Estimated by a model fitted to DFT

| compound | symmetry | case | method | remark | result |
|---|---|---|---|---|---|
| hexagonal La2O3 | - | Zn replacing a La atom beside Zn substituting for La | ML-estimated HSE06 | - | binding energy (attraction positive) for Zn_La(-1) + Zn_La(-1) → Zn_La–Zn_La(-2) 0.21 eV |
| β-Si3N4 | P63/m | K on Si's site next to S on N's site | ML-HSE06 | shallow levels aren't counted | +2/+1 level below the conduction band minimum 5.43 eV |